Machine-learning estimates (not calculations):

When the InAs₀.₉₃₇₅P₀.₀₆₂₅/InAs₀.₈₁₂₅P₀.₁₈₇₅ heterojunction, (001) orientation, at the in-plane lattice constant of GaSb is calculated with ML-HSE06 + SOC (remark: this method failed a lab check), the valence band offset E_v(InAs₀.₉₃₇₅P₀.₀₆₂₅) − E_v(InAs₀.₈₁₂₅P₀.₁₈₇₅) is 0.03 eV.